Machine-learning estimates, not calculations

tetragonal SrTiO3 (I4/mcm), Fe on Sr's site next to Na on Ti's site by ML-HSE06 hybrid DFT -> binding energy (positive if they attract) (Fe_Sr(+1) + Na_Ti(-3) → Fe_Sr–Na_Ti(-2)) 0.44 eV
monoclinic gallium oxide, Coᵢ–As(O) center by ML-estimated HSE06 hybrid DFT -> binding energy (positive if they attract) (As_O(+2) + Co_i(+2) → As_O–Co_i(+4)) -0.69 eV